Rough figures, taken from calculations and perturbed at random

monoclinic HfO₂ (P2₁/c, no. 14), magnesium-carbon pair (Mg_Hf–C_O)
functional: approximate HSE06
(4−/2−) defect level above the top of the valence band: 3.9 eV

alpha-quartz SiO2 (P3221), F on O's site next to a vacancy of O
functional: approximate HSE06
(0/1+) defect level above the top of the valence band: 5.44 eV